Surrogate-model predictions

We ran ML-predicted HSE on As on Si's site next to vanadium (V, which isn't a vacancy) on Ge's site in zinc-blende SiGe (space group F-43m) (an ordered alloy) and found that its association energy (> 0 is attractive) for (As_Si–vanadium_Ge)⁰ from As_Si⁺¹ + vanadium_Ge⁻¹ is 0.83 eV.

We ran surrogate HSE on the indium-scandium pair (In_Zr–Sc_Zr) in m-zirconium(IV) oxide and found that its association energy (> 0 is attractive) for neutral defects is 1.02 eV.

We ran surrogate HSE on the nitrogen-yttrium pair (N_O–Y_Zn) in zincite (zinc monoxide) and found that its association energy (> 0 is attractive) for (N_O–Y_Zn)⁰ from N_O⁻¹ + Y_Zn⁺¹ is 0.68 eV.

When the magnesium-scandium pair (Mg_Ga–Sc_Ga) in zinc-blende gallium monophosphide (space group F4̄3m) is calculated with surrogate HSE, the association energy (> 0 is attractive) for neutral defects is 0.01 eV.

When the indium-tellurium pair (In_C–Te_Si) in 3C-carborundum (space group F4̄3m) is calculated with ML-predicted HSE, the association energy (> 0 is attractive) for (In_C–Te_Si)⁺¹ from In_C⁻¹ + Te_Si⁺² is 1.32 eV.

We ran estimated HSE on the tellurium-fluorine pair (Te_O–Fᵢ) in cubic yttrium sesquioxide and found that its association energy (> 0 is attractive) for (Te_O–Fᵢ)⁺² from Te_O⁺² + Fᵢ⁰ is 1.94 eV.

When Si on N's site next to interstitial Cr in beta-Si3N4 (space group P63/m) is calculated with ML-predicted HSE, the association energy (> 0 is attractive) for neutral defects is 2.88 eV.

We ran estimated HSE on the carbon-titanium pair (C_La–Ti_La) in hexagonal lanthanum sesquioxide (space group P3̄m1) and found that its association energy (> 0 is attractive) for (C_La–Ti_La)⁺¹ from C_La⁺¹ + Ti_La⁰ is 0.65 eV.